# ML estimates for possibly hypothetical materials

With ML-r²SCAN, we obtain for CuNi4Sc5 in P4/mmm an enthalpy of formation of -0.43 eV/atom.
Calculations on SnGe4Te4S in R3m with ML-HSE06 yield an estimated band-gap energy of 0.74 eV.
Calculations on a NiMo2B2(112) slab in Immm with ML-r²SCAN yield an O adsorption energy (r2SCAN) of -1.40 eV.
With ML-r²SCAN, we obtain for amorphous Ge47Al28Y25 oxide (remark: a learned potential made the glass) an estimated band gap (tail states included) of 3.89 eV.
With ML-r²SCAN, we obtain for a-Si0.64Y0.31Sr0.05O0.916N0.586 (remark: a learned potential made the glass) a static relative permittivity ε_r of 11.1.
With ML-r²SCAN, we obtain for NiCoAl4Y2Sr4F in Amm2 a bulk modulus B of 42.0 GPa.
With ML-r²SCAN, we obtain for RbAgPuTe3 in Cmcm a valence-band hole effective mass of 1.23 mₑ.
With ML-r2SCAN with HSE06 band edges, we obtain for a hydrogen interstitial in GaSn2CuS4 in I-42m (remark: further charges may be stable) a donor level (+1/0) above E_v of 0.88 eV.